Estimated by a model fitted to DFT

m-HfO<sub>2</sub>, lithium replacing hafnium adjacent to copper in an interstitial position by ML-estimated HSE06 -> binding energy E<sub>b</sub> ((Li<sub>Hf</sub>–Cu<sub>i</sub>)[2+] formed from Li<sub>Hf</sub>[0] + Cu<sub>i</sub>[2+], energy cost of separating the pair) 1.44 eV